At the ML-hybrid DFT (HSE06) level, the (110) surface plane of Ca2 Cd1 Hf3 O15 Ti3 (C2/c) (from the bulk band edges) shows an ionization potential of 7.56 eV.

At the ML-r²SCAN+rVV10 level, the MgPd(110)/BiO₂(100) interface (remark: this method failed a lab check) shows a work of separation of 2.22 J/m².

At the ML-DFT (r2SCAN) level, the (100) surface of Ir5Co3 (Pbam) shows a work function of 4.99 eV.

According to an ML model of the study of adsorption in HSE06 (starting from r²SCAN's structures), the (001) surface plane of Ag9 Al17 Ca2 Mg6 Zn34 (C2) has an adsorption energy of CO by HSE06 of -0.49 eV.

According to an ML model of a dielectric-dependent hybrid + spin-orbit coupling, KNbO3/K0.5Ag0.5Ta0.25Nb0.75O3 on CaHfO3(001) (remark: this method failed a lab check) has an electron barrier from the first layer into the second of 0.11 eV.

According to ML-r²SCAN with hybrid band edges, a-Ti₂La₂O₇/Ge (remark: a learned potential made the glass; this method failed a lab check) has an electron barrier of 2.25 eV.

At the ML-r²SCAN+U level, lead iron tantalum oxide (PbFeTa₄O₁₂) (Cmmm) (remark: without LO-TO splitting) shows a highest zone-center phonon of 903 cm-1.

At the ML-RPBE level, the (0001) surface of In2Ge (P-3) shows an adsorption energy of OH by RPBE of 0.20 eV.